# A fitted model's guesses

When SnI2 in bilayer form is calculated with ML-r²SCAN+rVV10 (remark: this method failed a lab check), the separation work is 0.19 J m-2.